Rough figures, taken from calculations and perturbed at random.

The dopant energy difference (Si₀.₅Ge₀.₅ interior minus Ge interior) for Si₀.₅Ge₀.₅ on Ge(001) with a substitutional B impurity (Ge or Si site) at the interface (impurity sheet density 1.55×10¹⁴ cm⁻²) (remark: the alloy is an ordered stand-in), according to approximate r2SCAN, is 0.05 eV.
Next is Te in place of Ge or Si at the interface of Si0.5Ge0.5 on Ge(001) (1.55×10¹⁴ per cm²) (remark: the alloy is an ordered stand-in), where approximate HSE06 puts the dopant energy difference (Si₀.₅Ge₀.₅ interior minus Ge interior) at about -0.12 eV.
Checked the approximate r2SCAN dopant energy difference (Si₀.₅Ge₀.₅ interior minus Si interior) for interstitial copper at the interface of Si₀.₅Ge₀.₅ grown on (001)-oriented silicon (impurity sheet density 1.69×10¹⁴ cm⁻²) (remark: another sort of site lies lower; the alloy is an ordered stand-in) and got about 0.2 eV.
Result for the Si-on-Ga or Si-on-In substitutional defect at the interface of In₀.₂₅Ga₀.₇₅As on (001) GaAs (impurity sheet density 1.56×10¹⁴ cm⁻²), approximate r2SCAN level, ΔE for solute transfer (bulk GaAs → bulk In₀.₂₅Ga₀.₇₅As): about -0.18 eV.
System: Na as an interstitial at the interface of Ge on Si(111) (1.95×10¹⁴ per cm²); functional: approximate HSE06; transfer energy from bulk Si to bulk Ge: about -0.20 eV.
The approximate r2SCAN result for the dopant energy difference (Si₀.₅Ge₀.₅ interior minus Si interior) of interstitial oxygen at the interface of Si₀.₅Ge₀.₅ grown on (111)-oriented silicon (impurity sheet density 1.95×10¹⁴ cm⁻²) (remark: the alloy is an ordered stand-in) is -0.32 eV.
In the case of the Cd-on-Ga or Cd-on-In substitutional defect at the interface of In₀.₂₅Ga₀.₇₅As on (001) GaAs (impurity sheet density 1.56×10¹⁴ cm⁻²), the ΔE for solute transfer (bulk GaAs → bulk In₀.₂₅Ga₀.₇₅As) from approximate HSE06 is -0.38 eV.
Note that the approximate r2SCAN E(solute in Ge) − E(solute in Si₀.₂₅Ge₀.₇₅) for Mg_Ge or Mg_Si at the Ge/Si₀.₂₅Ge₀.₇₅(001) heterointerface (impurity sheet density 1.59×10¹⁴ cm⁻²) (remark: the alloy is an ordered stand-in) is -0.3 eV.
For bismuth substituted for arsenic at the interface of In₀.₂₅Ga₀.₇₅As grown on GaAs(001) (impurity sheet density 1.56×10¹⁴ cm⁻²), the approximate r2SCAN ΔE for solute transfer (bulk GaAs → bulk In₀.₂₅Ga₀.₇₅As) is about -0.04 eV.
The value we adopt for the approximate HSE06 ΔE for solute transfer (bulk GaAs → bulk AlAs) of the Fe-on-Al or Fe-on-Ga substitutional defect at the interface of AlAs on (001) GaAs (impurity sheet density 1.56×10¹⁴ cm⁻²) is about 0.0 eV.
Approximate r2SCAN puts the ΔE for solute transfer (bulk GaN → bulk Al₀.₂₅Ga₀.₇₅N) for sulfur substituted for nitrogen at the interface of Al₀.₂₅Ga₀.₇₅N grown on GaN(0001) (impurity sheet density 2.85×10¹⁴ cm⁻²) at 0.25 eV.
Evaluating the ΔE for solute transfer (bulk GaAs → bulk Al₀.₅Ga₀.₅As) for Sc in place of Al or Ga at the interface of Al0.5Ga0.5As on GaAs(001) (1.56×10¹⁴ per cm²) with approximate HSE06 gives -0.06 eV.
For the ΔE for solute transfer (bulk GaAs → bulk AlAs) of the Cd-on-Al or Cd-on-Ga substitutional defect at the interface of AlAs on (001) GaAs (impurity sheet density 1.56×10¹⁴ cm⁻²), approximate r2SCAN yields 0.07 eV.
The ΔE for solute transfer (bulk In₀.₅Ga₀.₅As → bulk In₀.₅Al₀.₅As) obtained with approximate r2SCAN for Mg in place of Al, Ga or In at the interface of In0.5Al0.5As on In0.5Ga0.5As(001) (1.44×10¹⁴ per cm²) is about 0.07 eV.
